Estimates, from a fitted model

For each compound: ML-estimated volume per atom [Å³]; ML-estimated enthalpy of formation [eV per atom]; ML-estimated room-temperature thermal conductivity [W/m·K]
KO$_{10}$RbS$_{3}$: 15.22 -1.76 1.4
C$_{6}$FeK$_{2}$NiO$_{6}$: 15.90 -0.96 2.6
FeO$_{12}$P$_{3}$SrTi: 12.70 -2.71 2.6
Cr$_{2}$Ga: 12.79 -0.06 9
Ba2NaHg3S6 [Fmmm]: 26.4 -1.14 0.48
Tb3GeBr3: 28.3 -1.68 3.5
B$_{2}$EuPt$_{2}$: 14.99 -0.68 16
CsCa$_{0.94}$Tm$_{0.06}$Cl$_{0.75}$Br$_{2.25}$: 35.5 -2.41 0.71
CsNa$_{0.9}$K$_{2.1}$SO$_{5}$: 17.19 -2.07 0.8
Ce0.98Gd0.02CuSn: 24.0 -0.59 2.9
monoclinic Br$_{2}$CaH$_{2}$O$_{7}$ [C2/c]: 13.21 -0.82 1.3
AuCo3S6: 16.00 -0.44 4.5
ZnSn$_{0.06}$Te$_{0.94}$O$_{3}$: 14.48 -1.44 1.4
RePb2S4: 23.3 -0.46 0.9
Gd$_{0.96}$Sm$_{0.04}$H$_{3}$O$_{3}$: 9.00 -2.09 2.8
H$_{4}$Na$_{2}$O$_{6}$Os: 10.47 -1.27 1.9